ML estimates for materials that may not exist (not first-principles results):

With ML-r2SCAN with HSE06 band edges, we obtain for an YIr<sub>2</sub> contact to H-terminated diamond(111) (remark: this method failed a lab check) an electron Schottky barrier of 3.53 eV.

With ML-r2SCAN with HSE06 band edges, we obtain for a TaAl<sub>3</sub> contact to SiGe(001) (remark: this method failed a lab check) an electron Schottky barrier of 0.55 eV.

With ML-r2SCAN with HSE06 band edges, we obtain for an IrO<sub>2</sub> contact to F-terminated diamond(001) (remark: this method failed a lab check) an electron Schottky barrier of 2.41 eV.

Calculations on PdSn4 on GaAs(001) with ML-r2SCAN with HSE06 band edges (remark: this method failed a lab check) yield an electron Schottky barrier of 0.70 eV.

With ML-r2SCAN with HSE06 band edges, we obtain for HfGa3 on InGaP2(001) (remark: this method failed a lab check) an electron Schottky barrier of 0.76 eV.

Calculations on PtCoO2 on GaSb(001) with ML-r2SCAN with HSE06 band edges (remark: this method failed a lab check) yield an electron Schottky barrier of 0.43 eV.

Calculations on a ZrOs contact to AlP(110) with ML-r2SCAN with HSE06 band edges (remark: this method failed a lab check) yield an electron Schottky barrier of 0.50 eV.

Calculations on MoP on GaAs(001) with ML-r2SCAN with HSE06 band edges (remark: this method failed a lab check) yield an electron Schottky barrier of 0.68 eV.

With ML-r2SCAN with HSE06 band edges, we obtain for Ti3Ga on AlN(10-10) (remark: this method failed a lab check) an electron Schottky barrier of 2.28 eV.

Calculations on a NbPt<sub>2</sub> contact to c-BN(110) with ML-r2SCAN with HSE06 band edges (remark: this method failed a lab check) yield an electron Schottky barrier of 3.14 eV.

Calculations on an YCu<sub>5</sub> contact to Si(110) with ML-r2SCAN with HSE06 band edges (remark: this method failed a lab check) yield an electron Schottky barrier of 0.41 eV.

Calculations on a LaC<sub>2</sub> contact to O-terminated diamond(111) with ML-r2SCAN with HSE06 band edges (remark: this method failed a lab check) yield an electron Schottky barrier of 3.78 eV.

With ML-r2SCAN with HSE06 band edges, we obtain for a VPd<sub>3</sub> contact to Si(110), with segregated F (remark: this method failed a lab check) an electron Schottky barrier of 0.61 eV.

Calculations on a Ta<sub>2</sub>Se contact to AlGaN<sub>2</sub>(000-1) with ML-r2SCAN with HSE06 band edges (remark: this method failed a lab check) yield an electron Schottky barrier of 2.22 eV.

With ML-r2SCAN with HSE06 band edges, we obtain for HfNi2Si2 on InGaAs2(110) (remark: this method failed a lab check) an electron Schottky barrier of -0.11 eV.

With ML-r2SCAN with HSE06 band edges, we obtain for a FeAl contact to β-Ga<sub>2</sub>O<sub>3</sub>(001) (remark: this method failed a lab check) an electron Schottky barrier of -0.08 eV.